Q: What does ML-r²SCAN+rVV10 shifted to the HSE06 gap give for Bi2OTe2 (C2/m)?
A: The refractive index in the long-wavelength limit is 3.76.

Task: estimate the ML-r²SCAN+rVV10 shifted to the HSE06 gap result for C7Rb17NaO10 (#4).
Answer: refractive index in the long-wavelength limit 1.73

Q: What does ML-r²SCAN shifted to the HSE06 gap give for BGaP2 (#122)?
A: The refractive index in the long-wavelength limit is 3.05.

Task: estimate the ML-r²SCAN+rVV10 shifted to the HSE06 gap result for NiN2C2 (#12).
Answer: refractive index in the long-wavelength limit 2.01

Task: estimate the ML-r²SCAN+rVV10 shifted to the HSE06 gap result for Ga33H26C11Br2NO3 (#2).
Answer: refractive index in the long-wavelength limit 2.35

Q: What does ML-r²SCAN+U shifted to the HSE06 gap give for PbLiF3 (#11)?
A: The refractive index in the long-wavelength limit is 1.69.

Task: estimate the ML-r²SCAN+rVV10 shifted to the HSE06 gap result for Tl2TcI4Cl2 (C2/m).
Answer: refractive index in the long-wavelength limit 2.55

Task: estimate the ML-r²SCAN shifted to the HSE06 gap + SOC result for U2Cs5O4F9 (#15).
Answer: refractive index in the long-wavelength limit 1.581

Task: estimate the ML-r²SCAN+rVV10 shifted to the HSE06 gap result for In2YSbTe2S3 (#12).
Answer: refractive index in the long-wavelength limit 3.39

Q: What does ML-r²SCAN shifted to the HSE06 gap + SOC give for Rb2CsIF2 (#11)?
A: The refractive index in the long-wavelength limit is 1.62.

Q: What does ML-r²SCAN shifted to the HSE06 gap give for lanthanum borate (#40)?
A: The refractive index in the long-wavelength limit is 1.81.

Q: What does ML-r²SCAN shifted to the HSE06 gap give for BaZrZnO4 (P212121)?
A: The refractive index in the long-wavelength limit is 1.95.

Task: estimate the ML-r²SCAN shifted to the HSE06 gap result for CoK2CsO2 (#139).
Answer: refractive index in the long-wavelength limit 1.90

Q: What does ML-r²SCAN+rVV10 shifted to the HSE06 gap give for ordered Hg0.5Cd0.5Br (#166)?
A: The refractive index in the long-wavelength limit is 2.17.

Task: estimate the ML-r²SCAN shifted to the HSE06 gap result for Ag3As2O8 (#1).
Answer: refractive index in the long-wavelength limit 2.65

Q: What does ML-r²SCAN shifted to the HSE06 gap give for Pt2CuSe4 (#10)?
A: The refractive index in the long-wavelength limit is 4.23.

Task: estimate the ML-r²SCAN+rVV10 shifted to the HSE06 gap result for CaTe (I4/m).
Answer: refractive index in the long-wavelength limit 2.20

Q: What does ML-r²SCAN shifted to the HSE06 gap + SOC give for SnBiPO6 (#163)?
A: The refractive index in the long-wavelength limit is 2.11.

Q: What does ML-r²SCAN shifted to the HSE06 gap give for Bi4O9B2 (#14)?
A: The refractive index in the long-wavelength limit is 2.18.

Q: What does ML-r²SCAN shifted to the HSE06 gap give for AlMgRbF6 (#74)?
A: The refractive index in the long-wavelength limit is 1.378.

Task: estimate the ML-r²SCAN+rVV10 shifted to the HSE06 gap result for TlKRb2O3 (#12).
Answer: refractive index in the long-wavelength limit 1.85

Task: estimate the ML-r²SCAN+U+rVV10 shifted to the HSE06 gap result for PbNaKCl4 (#11).
Answer: refractive index in the long-wavelength limit 1.79

Task: estimate the ML-r²SCAN+rVV10 shifted to the HSE06 gap result for Sn11H8Br3O7Ta (#2).
Answer: refractive index in the long-wavelength limit 2.44

Task: estimate the ML-r²SCAN shifted to the HSE06 gap + SOC result for CoAsS (Pca21).
Answer: refractive index in the long-wavelength limit 4.00

Q: What does ML-r²SCAN+U shifted to the HSE06 gap give for CrMnMg14O16 (#47)?
A: The refractive index in the long-wavelength limit is 1.75.

Q: What does ML-r²SCAN shifted to the HSE06 gap give for YK3Si2O7 (#194)?
A: The refractive index in the long-wavelength limit is 1.598.

Q: What does ML-r²SCAN+rVV10 shifted to the HSE06 gap give for potassium magnesium chloride (#63)?
A: The refractive index in the long-wavelength limit is 1.66.

Q: What does ML-r²SCAN shifted to the HSE06 gap + SOC give for Ta2SiO7 (#144)?
A: The refractive index in the long-wavelength limit is 1.97.

Task: estimate the ML-r²SCAN shifted to the HSE06 gap result for WCsPO6 (#46).
Answer: refractive index in the long-wavelength limit 1.90

Q: What does ML-r²SCAN+U+rVV10 shifted to the HSE06 gap give for NiBrCl (C2/m)?
A: The refractive index in the long-wavelength limit is 2.03.

Task: estimate the ML-r²SCAN+U shifted to the HSE06 gap result for Pb2Ni3MnF12 (#15).
Answer: refractive index in the long-wavelength limit 1.65

Q: What does ML-r²SCAN shifted to the HSE06 gap give for CuTb3GeSe7 (#6)?
A: The refractive index in the long-wavelength limit is 2.83.